Properties predicted by machine learning for materials that may not exist (not calculations).

ML-r2SCAN+rVV10 run on Pnma GdGaO3(100) on Cmc21 Si2N2O(110), fit 3 (remark: this method failed a lab check) finished: work of separation = 2.3 J/m²
ML-r2SCAN run on Ba3Ir2H12 [P-3m1, No. 164] finished: static dielectric constant = 11
ML-r2SCAN run on Ca2Ag5Cu4 [Fmmm] finished: formation energy = -0.1 eV per atom
ML-r2SCAN+rVV10 run on amorphous Al0.44Hf0.34La0.22O1.67 (remark: a learned potential made the glass) finished: density = 6.3 g/cm³
ML-r2SCAN run on Sr18Zn7In2Cu2Ag3 [Amm2] finished: plasma frequency = 1.9 eV
ML-r2SCAN+rVV10 run on Be9Sn4Te13 [P3m1, No. 156], V_Sn^0, Sn-rich conditions finished: formation energy = 0.1 eV
ML-r2SCAN+rVV10 run on monolayer PtTe2 on TaS2 finished: unrelaxed work of separation = 0.4 J/m²
ML-r2SCAN run on BaSr3Si2Pt2(11-20) surface [R3m, No. 160] finished: work function = 2.6 eV